Approximate values: calculated results with some random noise added.

Question: For Hf migration by the interstitial mechanism in AlN (P63mc, wurtzite, charge +4) (remark: In r2SCAN a form with the displaced host atom further from the guest, or the host further rearranged, lies up to 0.6 eV below the lowest compact form), what is the (0 0 1) in-plane migration barrier in approximate r2SCAN meta-GGA? Answer: about 1.77 eV.
For the ideal work of separation (unrelaxed) of PbI₂ monolayer on a 1T-TaSe₂ electrode, approximate r2SCAN+rVV10 yields about 0.17 J/m2.
In the approximate r2SCAN (VASP, relaxed) description of sample 1 of the contact of amorphous Ti₀.₃₃Si₀.₆₇ on silicon with Si replaced by As at plane 2, site 1 (4 Si neighbours), the segregation energy relative to the bulk is -0.87 eV.
With exchange and correlation described by approximate r2SCAN meta-GGA, the band offset shift (Al₀.₂₅Ga₀.₇₅N − GaN) for B substituting for Al or Ga at the Al₀.₂₅Ga₀.₇₅N/GaN(0001) interface (0.71×10¹⁴ cm⁻²) is 0.0 eV.
Estimated lowest calculated energy vs. the NN pair (charge +2, separation 3.45 Å) for germanium-site antimony adjacent to oxygen-site fluorine in rutile GeO₂ (approximate r2SCAN meta-GGA): about -0.37 eV.
With the approximate r2SCAN meta-GGA functional, the migration barrier for 3D percolation for Moᵢ diffusion in bixbyite In₂O₃ (#206, 3+ charge state, unpaired electrons: 3) (remark: At the lowest form or the saddle a carrier is only weakly bound, and spreads over much of the supercell) works out to about 2.17 eV.
For a system consisting of the Si₀.₅Ge₀.₅/Si(111) interface containing Cu interstitials (1.95×10¹⁴ cm⁻²) (remark: another sort of site lies lower; the alloy is an ordered stand-in), the approximate r2SCAN meta-GGA bulk-to-interface segregation energy ΔE_seg (Si₀.₅Ge₀.₅ bulk reference) is about -0.20 eV.
At the approximate r2SCAN (Ansatz, unrelaxed) level, the segregation energy relative to the bulk for a substitutional arsenic dopant at the amorphous-Ti₀.₅₀Si₀.₅₀-on-Si contact (wide sample 1, atomic layer 2, Si site 7, neighbouring atoms: 2 Ti and 4 Si) is about -0.3 eV.
Using approximate HSE06 + SOC, we find that the conduction band step from GaAs₀.₅₆₂₅P₀.₄₃₇₅ to AlAs for GaAs0.5625P0.4375/AlAs on AlAs0.375P0.625(001) is about -0.27 eV.
